At the ML-DFT-r2SCAN level, Ca3Zr5AlGa4Sn3 (space group P6_3/mcm) shows a largest principal value of ω_p of 2.41 eV.